Surrogate-model predictions

According to ML-r2SCAN+rVV10, cubic Co₂MnSi(111) deposited on rock-salt PaAs(100) has a work of separation of 3.6 J/m².